Machine-learning estimates, not calculations

Task: estimate the ML-predicted r2SCAN+rVV10 result for P3112 V6C5(0001) on P4/mmm FeNi(101).
Answer: work of separation 5.03 J/m²

Task: estimate the ML-predicted r2SCAN+rVV10 result for Pnnm Ti2Se(100) on Pm-3n V3Ge(110).
Answer: work of separation 4.07 J/m²

Q: What does ML-predicted r2SCAN+rVV10 give for AlB2-type YSi2(11-20) grown on B27-TiB(101)?
A: The work of separation is 3.05 J/m².

Q: What does ML-predicted r2SCAN+rVV10 give for hexagonal SrPd5(10-10) grown on cubic RbCaF3(100) (remark: this method failed a lab check: work of separation)?
A: The work of separation is 0.7 J/m².

Q: What does ML-predicted r2SCAN+rVV10 give for Pm-3m TbZn(110) on P4/mbm Ta3B2(100)?
A: The work of separation is 3.47 J/m².

Q: What does ML-predicted r2SCAN+rVV10 give for antifluorite Mg2Si(110) grown on orthorhombic Ag2GeS3(110)?
A: The work of separation is 1.34 J/m².

Q: What does ML-predicted r2SCAN+rVV10 give for tetragonal ZnSiAs2(110) grown on antifluorite Na2O(110)?
A: The work of separation is 1.65 J/m².

Task: estimate the ML-predicted r2SCAN+rVV10 result for Fd-3m NdMg2(100) on P4/mmm NbRu(101).
Answer: work of separation 2.81 J/m²

Task: estimate the ML-predicted r2SCAN+rVV10 result for Im-3m Mo(110) on P-3m1 MgO2H2(0001) (remark: this method failed a lab check: work of separation).
Answer: work of separation 0.44 J/m²

Task: estimate the ML-predicted r2SCAN+rVV10 result for hexagonal Tm(10-11) grown on cubic YbHg(110).
Answer: work of separation 2.18 J/m²

Q: What does ML-predicted r2SCAN+rVV10 give for cubic V3Sb(110) grown on cubic MgTe2(100) (remark: this method failed a lab check: work of separation)?
A: The work of separation is 3.05 J/m².

Q: What does ML-predicted r2SCAN+rVV10 give for P-62m CaAgAs(10-10) on P63/mmc SrAgP(10-12)?
A: The work of separation is 1.36 J/m².